Estimates for ideal, clean interfaces

ML-r2SCAN+rVV10 gives I4/mmm ZrH2(101) on Pnnm CaCl2(110) (remark: this method failed a lab check: work of separation) a work of separation (WoS) of 0.36 J/m².

ML-r2SCAN+rVV10 predicts that ScAlN₂(010) [wurtzite (10-10)] deposited on SnO₂(110) has a work of separation (WoS) of 1.75 J/m².

ML-r2SCAN+rVV10 predicts that Fe₄N(100) deposited on TiO₂(112) (I4₁/amd) (remark: this method failed a lab check: work of separation) has a work of separation (WoS) of 1.99 J/m².

ML-r2SCAN+rVV10 gives PbI₂(0001) [4H polytype] deposited on Mg₄Ta₂O₉(0001) a work of separation (WoS) of 0.32 J/m².